Q: What does ML-r²SCAN+rVV10 shifted to the HSE06 gap give for Ge14H10S5 [No. 2]?
A: The long-wavelength index of refraction is 2.78.

Task: estimate the ML-r²SCAN+rVV10 shifted to the HSE06 gap result for Rb2GeSe3 [No. 12].
Answer: long-wavelength index of refraction 2.07

Task: estimate the ML-r²SCAN shifted to the HSE06 gap result for FrCaRhF6 [Imma].
Answer: long-wavelength index of refraction 1.60

Task: estimate the ML-r²SCAN+U shifted to the HSE06 gap result for Ba2Sc3Zn3Co4Ir3O20 [No. 12].
Answer: long-wavelength index of refraction 2.21

Task: estimate the ML-r²SCAN shifted to the HSE06 gap result for Li3Ca2CO3F5 [No. 2].
Answer: long-wavelength index of refraction 1.504

Task: estimate the ML-r²SCAN+rVV10 shifted to the HSE06 gap result for TlPaH2Cl8 [No. 2].
Answer: long-wavelength index of refraction 1.82

Q: What does ML-r²SCAN shifted to the HSE06 gap give for Lu2MgSnO6 [No. 14]?
A: The long-wavelength index of refraction is 1.93.

Q: What does ML-r²SCAN shifted to the HSE06 gap give for KRbRa2(BO3)2 [C2/m]?
A: The long-wavelength index of refraction is 1.71.

Task: estimate the ML-r²SCAN+rVV10 shifted to the HSE06 gap result for Al2Te3 [No. 169].
Answer: long-wavelength index of refraction 2.70

Q: What does ML-r²SCAN+rVV10 shifted to the HSE06 gap give for CsNaMg2P2 [No. 99]?
A: The long-wavelength index of refraction is 2.51.

Q: What does ML-r²SCAN shifted to the HSE06 gap give for Ac(BH4)3 [No. 226]?
A: The long-wavelength index of refraction is 1.61.

Task: estimate the ML-r²SCAN+U shifted to the HSE06 gap result for C11H14CuN4O7 [No. 2].
Answer: long-wavelength index of refraction 1.70

Q: What does ML-r²SCAN+U+rVV10 shifted to the HSE06 gap give for Fr2WSCl5 [I4mm]?
A: The long-wavelength index of refraction is 2.00.

Q: What does ML-r²SCAN+rVV10 shifted to the HSE06 gap give for Ba4TiSb4 [No. 218]?
A: The long-wavelength index of refraction is 3.14.

Q: What does ML-r²SCAN shifted to the HSE06 gap give for RbLa(AsO4)F [No. 33]?
A: The long-wavelength index of refraction is 1.68.

Q: What does ML-r²SCAN shifted to the HSE06 gap give for SrYAl3O7 [No. 35]?
A: The long-wavelength index of refraction is 1.70.

Q: What does ML-r²SCAN shifted to the HSE06 gap with spin–orbit coupling give for LaBiOSe2 [No. 129]?
A: The long-wavelength index of refraction is 4.45.

Task: estimate the ML-r²SCAN shifted to the HSE06 gap with spin–orbit coupling result for Cs2HfI2Br4 [I4/mmm].
Answer: long-wavelength index of refraction 1.95

Task: estimate the ML-r²SCAN+U shifted to the HSE06 gap result for BaPu2ZnBrO7 [P-1].
Answer: long-wavelength index of refraction 2.17

Q: What does ML-r²SCAN shifted to the HSE06 gap give for PbTiWO6 [No. 163]?
A: The long-wavelength index of refraction is 2.31.

Task: estimate the ML-r²SCAN shifted to the HSE06 gap result for Dy2Ru2O7 [No. 227].
Answer: long-wavelength index of refraction 2.53

Q: What does ML-r²SCAN shifted to the HSE06 gap give for Cs2P2O5F2 [No. 15]?
A: The long-wavelength index of refraction is 1.510.

Q: What does ML-r²SCAN+rVV10 shifted to the HSE06 gap give for BaZnPoO [P63mc]?
A: The long-wavelength index of refraction is 2.55.

Task: estimate the ML-r²SCAN+U shifted to the HSE06 gap result for BaNiFeF7 [No. 166].
Answer: long-wavelength index of refraction 1.568

Q: What does ML-r²SCAN shifted to the HSE06 gap give for KFeAlH6 [No. 74]?
A: The long-wavelength index of refraction is 1.96.

Task: estimate the ML-r²SCAN shifted to the HSE06 gap result for BaIn4Se7 [No. 15].
Answer: long-wavelength index of refraction 2.49

Task: estimate the ML-r²SCAN+rVV10 shifted to the HSE06 gap result for ReSeO [No. 2].
Answer: long-wavelength index of refraction 3.36

Task: estimate the ML-r²SCAN shifted to the HSE06 gap result for ZnIn2O4 [No. 91].
Answer: long-wavelength index of refraction 1.98

Q: What does ML-r²SCAN+U shifted to the HSE06 gap give for MgNiGa4O8 [No. 12]?
A: The long-wavelength index of refraction is 1.87.

Task: estimate the ML-r²SCAN shifted to the HSE06 gap with spin–orbit coupling result for SrIF [No. 129].
Answer: long-wavelength index of refraction 1.89

Task: estimate the ML-r²SCAN+U shifted to the HSE06 gap result for Sr3Y2BiCu3GaO12 [No. 38].
Answer: long-wavelength index of refraction 2.19

Task: estimate the ML-r²SCAN+rVV10 shifted to the HSE06 gap result for Cs2Na2CdP2 [R-3m].
Answer: long-wavelength index of refraction 2.37